Estimates for ideal, clean interfaces

## P-3m1 ZrTe2(0001) on P212121 GeF2(101)
ML-estimated r2SCAN+rVV10 results
remark: this method failed a lab check: work of separation
work of separation: 0.19 J/m²

## Ta(110)/zircon-structured YVO4(110) interface
ML-estimated r2SCAN+rVV10 results
remark: this method failed a lab check: a work of adhesion's change between two substrates
work of separation: 2.09 J/m²

## tetragonal ZnGa2Se4(100) with a monoclinic Pd7Se2(001) overlayer
ML-estimated r2SCAN+rVV10 results
remark: this method failed a lab check: work of separation
work of separation: 1.18 J/m²

## Os(0001)/α-MoB-structured MoB(112) interface
ML-estimated r2SCAN+rVV10 results
remark: this method has passed no lab check, and failed one on pairs that react
work of separation: 5.32 J/m²

## hexagonal Zr2InN(0001) with a cubic CoGa(111) overlayer
ML-estimated r2SCAN+rVV10 results
work of separation: 4.66 J/m²

## P63/mmc TaS2(0001) on R-3m Sb2Te3(0001)
ML-estimated r2SCAN+rVV10 results
remark: this method failed a lab check: work of separation
work of separation: 0.33 J/m²

## rhombohedral B6O(01-12) with a tetragonal MnIr(110) overlayer
ML-estimated r2SCAN+rVV10 results
remark: this method failed a lab check: work of separation
work of separation: 3.63 J/m²

## cubic Nb(111) with a tetragonal Gd2BiO2(101) overlayer
ML-estimated r2SCAN+rVV10 results
work of separation: 2.74 J/m²

## orthorhombic PbZrO3(001) with a trigonal BaZnO2(01-12) overlayer
ML-estimated r2SCAN+rVV10 results
work of separation: 1.76 J/m²

## P42/mnm IrO2(100) on P-3m1 MgBr2(0001)
ML-estimated r2SCAN+rVV10 results
remark: this method failed a lab check: work of separation
work of separation: 0.36 J/m²

## Pd(001)/HfO2(001) (baddeleyite type) interface
ML-estimated r2SCAN+rVV10 results
remark: this method failed a lab check: a work of adhesion's change between two substrates
work of separation: 1.45 J/m²

## rhombohedral RbErS2(10-14) with a cubic FeRh(100) overlayer
ML-estimated r2SCAN+rVV10 results
remark: this method failed a lab check: work of separation
work of separation: 1.51 J/m²

## tetragonal CuInSe2(110) with a trigonal Ge3N4(10-10) overlayer
ML-estimated r2SCAN+rVV10 results
work of separation: 1.52 J/m²

## cubic GaAs(100) with a tetragonal Zr3Si(100) overlayer
ML-estimated r2SCAN+rVV10 results
remark: this method failed a lab check: work of separation
work of separation: 3.21 J/m²

## Rh(111)/Si-terminated W5Si3-structured W5Si3(110) interface
ML-estimated r2SCAN+rVV10 results
remark: this method has passed no lab check, and failed one on pairs that react
work of separation: 4.7 J/m²

## tetragonal ZnF2(100) with a cubic TiW(111) [bcc (111)] overlayer
ML-estimated r2SCAN+rVV10 results
remark: this method failed a lab check: work of separation
work of separation: 2.54 J/m²

## hexagonal MoN(10-10) with a cubic YMg(110) overlayer
ML-estimated r2SCAN+rVV10 results
work of separation: 3.21 J/m²

## P-6m2 TaN(11-20) on Pna21 MgGeN2(010)
ML-estimated r2SCAN+rVV10 results
remark: this method failed a lab check: work of separation
work of separation: 3.36 J/m²

## tetragonal TaRu(101) with an orthorhombic ZrSi(010) overlayer
ML-estimated r2SCAN+rVV10 results
work of separation: 3.87 J/m²

## monoclinic LaNbO4(010) with an orthorhombic NiGe(001) overlayer
ML-estimated r2SCAN+rVV10 results
remark: this method failed a lab check: work of separation
work of separation: 0.64 J/m²

## Ce(111)/C(0001) (graphite type) interface
ML-estimated r2SCAN+rVV10 results
remark: this method failed its lab check
work of separation: 0.6 J/m²

## Ca(111)/rutile-structured RuO2(101) interface
ML-estimated r2SCAN+rVV10 results
remark: this method has passed no lab check, and failed one on pairs that react
work of separation: 3.43 J/m²

## tetragonal AgInSe2(101) with a hexagonal Ti3Se4(11-20) overlayer
ML-estimated r2SCAN+rVV10 results
remark: this method failed a lab check: work of separation
work of separation: 0.39 J/m²

## orthorhombic Ag3PS4(100) with a cubic Na2S(110) overlayer
ML-estimated r2SCAN+rVV10 results
work of separation: 0.75 J/m²

## orthorhombic Sr3SiO(010) with a cubic Ar(100) overlayer
ML-estimated r2SCAN+rVV10 results
work of separation: 0.14 J/m²

## trigonal Ta2C(10-10) with a tetragonal Mo5Si3(100) overlayer
ML-estimated r2SCAN+rVV10 results
work of separation: 5.57 J/m²

## Cmcm HfGe2(021) on P-6m2 WC(10-10)
ML-estimated r2SCAN+rVV10 results
work of separation: 2.59 J/m²

## P63/mmc NiSb(10-11) on P4/nmm PrOBr(001)
ML-estimated r2SCAN+rVV10 results
remark: this method failed a lab check: work of separation
work of separation: 0.49 J/m²

## Fm-3m NaI(100) on R-3m AgInO2(01-12)
ML-estimated r2SCAN+rVV10 results
work of separation: 0.48 J/m²

## Fm-3m Ag(100) on I4/mmm La2BiO2(101)
ML-estimated r2SCAN+rVV10 results
work of separation: 1.24 J/m²

## tetragonal LaOF(001) with a tetragonal AlGaAs2(001) [zincblende (100)] overlayer
ML-estimated r2SCAN+rVV10 results
work of separation: 0.94 J/m²

## tetragonal Cu2CdSnS4(001) with a cubic YbHg(100) overlayer
ML-estimated r2SCAN+rVV10 results
remark: this method failed a lab check: work of separation
work of separation: 2.73 J/m²